Values estimated by a neural network for real and hypothetical materials

When CaNa6Br8 (Fm-3m) is calculated with ML-hybrid DFT (HSE06), the estimated band gap is 5.69 eV.
When Pd3Co2Si3 (Pnma) is calculated with ML-DFT (r2SCAN), the estimated band gap is 0.00 eV.
When NiAl (110)/Sr-terminated SrSnO3 (010) (orthorhombic perovskite type) is calculated with ML-r²SCAN+rVV10 with HSE06 band edges, the electron barrier is 0.04 eV.
We ran ML-DFT (r2SCAN) on a (100) slab of YTiRbO4 (P2_1/c) (from the bulk band edges) and found that its ionization potential is 4.03 eV.
When interstitial Ni diffusion in Ni4Sr2Ca (Immm) (path: the easiest) is calculated with ML-r²SCAN on a learned potential's paths, the migration barrier is 0.58 eV.
When a (100) slab of Sc6N2S (C2/m) is calculated with ML-DFT (r2SCAN), the work function is 3.53 eV.
We ran ML-r²SCAN+U+rVV10 on CuRb3Br5 (I4/mcm) and found that its energy of formation is -1.47 eV per atom.
We ran ML-r²SCAN+U on CdMn3GdO7 (I4_1/amd) and found that its shear modulus is 56 GPa.